ML-DD-RSH-CAM predicts that C on Sb's site in CdAlSbTe (R3m) (remark: further charges may be stable) has an acceptor ionization energy (0/-) of 0.0 eV. ML-r2SCAN+rVV10 and PBEsol+U gives K2PtSe2 (Immm) a high-frequency relative permittivity of 6.4. ML-r²SCAN gives Cd1 In4 Se6 Zn1 (P1̄, No. 2) an electronic contribution to the dielectric constant from r2SCAN of 8. ML-PBEsol gives In1 Rh2 Sc1 (P6₃/mmc, No. 194) an intrinsic resistivity at 300 K of 41 micro-ohm cm. ML-r²SCAN gives amorphous Co–Zr alloy (59 at.% Co and 41 at.% Zr, mass density 2.608 g cm⁻³) (remark: a learned potential made the glass) a static relative permittivity of 17. ML-r²SCAN gives Ba2 Li2 O6 (P1̄, No. 2) a static k value of 13. ML-r2SCAN and r2SCAN+rVV10 gives O2 Se1 Tm2 (C2/c, No. 15) a static k value of 15. ML-HSEsol gives Ag8 Al7 Cd16 O32 Sb1 (I4̄2m, No. 121) a ΔH_f of -1.5 eV per atom. ML-r2SCAN+rVV10 predicts that a (101) slab of Au2 F12 Ra1 (Pma2, No. 28) has a surface energy γ of 0.2 J m-2. ML-r²SCAN gives a-Ge–Sb–S (6 at.% Ge, 19 at.% Sb and 75 at.% S) (remark: a learned potential made the glass) a static relative permittivity of 11. ML-r2SCAN+rVV10 predicts that 1L Bi₂Se₃ in contact with Cr(110) has an unrelaxed work of adhesion of 5.0 J m-2. ML-r2SCAN+U predicts that Na10Pu5N8O12 (Pbam) has a mean linear CTE at 300 K of 17 ppm/°C. ML-r2SCAN+rVV10 with HSE06 band edges predicts that a hexagonal Be(101̄0)/orthorhombic Ag₂GeS₃(100) Schottky contact (remark: this method failed a lab check) has a Schottky barrier to the conduction band of 0.5 eV. ML-r²SCAN predicts that SiO₂ with a W₃Zn overlayer (remark: a learned potential made the glass) has an unrelaxed W_sep of 0.9 J m-2. ML-r2SCAN+rVV10 gives Cd1 Cs1 I3 (Pnma, No. 62) (remark: without LO-TO splitting) an ω_max(Γ) of 151 1/cm. ML-r²SCAN gives Br4 Mo3 S7 (R3̄m, No. 166) an electron effective mass of 1.9 m0.